Estimates for ideal, clean interfaces

anti-ThCr2Si2-type La2BiO2(101) on top of cubic scandium nitride (100) by estimated r2SCAN+rVV10 (remark: this method failed a lab check: work of separation) => work of separation 0.94 J m-2
monoclinic Ba2ZnO3(001) on top of chalcopyrite silver aluminum telluride (101) by estimated r2SCAN+rVV10 => work of separation 1.17 J m-2
orthorhombic yttrium orthoaluminate (001) on top of orthorhombic neodymium gallate (100) by estimated r2SCAN+rVV10 => work of separation 3.41 J m-2
orthorhombic silver sulfate (011) on top of orthorhombic silver selenate (011) by estimated r2SCAN+rVV10 => work of separation 0.97 J m-2
Pm-3m NbIr3(111) on Fm-3m CaF2(110) by estimated r2SCAN+rVV10 (remark: this method failed a lab check: work of separation) => work of separation 0.8 J m-2
Fm-3m Pt(111) on P6/mmm ZrB2(10-11) by estimated r2SCAN+rVV10 => work of separation 4.51 J m-2
Fm-3m Co2MnSn(100) on Pm-3m TmMg(100) by estimated r2SCAN+rVV10 => work of separation 3.79 J m-2
hexagonal lead iodide (0001) on top of rhombohedral barium titanate (11-20) by estimated r2SCAN+rVV10 => work of separation 0.29 J m-2
hexagonal palladium silicide (0001) on top of rhombohedral Sb2TeSe2(0001) by estimated r2SCAN+rVV10 (remark: this method failed a lab check: work of separation) => work of separation 0.91 J m-2
orthorhombic iron monoboride (001) on top of tetragonal Si3Ge(210) [diamond structure (310)] by estimated r2SCAN+rVV10 (remark: this method failed a lab check: work of separation) => work of separation 2.72 J m-2
cubic gallium antimonide (110) on top of rhombohedral thallium bismuth sulfide (10-14) by estimated r2SCAN+rVV10 => work of separation 0.55 J m-2
antifluorite magnesium silicide (111) on top of PbFCl-type barium hydride bromide (001) by estimated r2SCAN+rVV10 => work of separation 0.22 J m-2